Estimated by a model fitted to DFT

hexagonal Ti₃Al (10-10) on top of hexagonal Dy (10-10) was studied in surrogate r2SCAN+rVV10, where its work of separation equals 2.85 J/m².

rhombohedral PdCoO₂ (0001) on top of rhombohedral YOF (0001) was studied in surrogate r2SCAN+rVV10 (remark: this method failed a lab check: work of separation), where its work of separation equals 0.91 J/m².

Hf (0001) on top of NiSi (210) was studied in surrogate r2SCAN+rVV10 (remark: this method has passed no lab check, and failed one on pairs that react), where its work of separation equals 3.84 J/m².

tetragonal Y₂BiO₂ (101) on top of hexagonal Re (0001) was studied in surrogate r2SCAN+rVV10, where its work of separation equals 1.79 J/m².